Surrogate-model predictions

* Pm-3m Pd3Sn(111) on Pmmn TaNi3(001): ML-r²SCAN+rVV10 work of separation per unit area 3.61 J m⁻²
* film of tetragonal W5Si3(110) on tetragonal Pt2Si(112): ML-r²SCAN+rVV10 work of separation per unit area 3.54 J m⁻²